Surrogate-model predictions

1. Pm-3m NdZn(100) on Im-3m W(100): ML-estimated r²SCAN+rVV10 ideal work of separation 3.98 J m-2
2. Fm-3m Cu(110) on Pm-3m ZrRh3(100): ML-estimated r²SCAN+rVV10 ideal work of separation 3.5 J m-2
3. tetragonal CuBSe2(101) on monoclinic LaNbO4(010): ML-estimated r²SCAN+rVV10 ideal work of separation 0.66 J m-2
4. RuAl(110) on Si3N4(10−10) (α-silicon nitride structure): ML-estimated r²SCAN+rVV10 (remark: this method failed its lab check) ideal work of separation 2.7 J m-2
5. tetragonal Zr5Te4(100) on cubic AgCl(110): ML-estimated r²SCAN+rVV10 (remark: this method failed a lab check: work of separation) ideal work of separation 1.36 J m-2
6. tetragonal TiAl(101) on monoclinic Bi2O3(010): ML-estimated r²SCAN+rVV10 (remark: this method failed a lab check: work of separation) ideal work of separation 1.8 J m-2
7. P6/mmm CoSn(0001) on Fm-3m Rb2S(111): ML-estimated r²SCAN+rVV10 (remark: this method failed a lab check: work of separation) ideal work of separation 0.63 J m-2
8. P4/nmm ZrSiSe(001) on Pnna GeAsSe(001): ML-estimated r²SCAN+rVV10 (remark: this method failed a lab check: work of separation) ideal work of separation 0.31 J m-2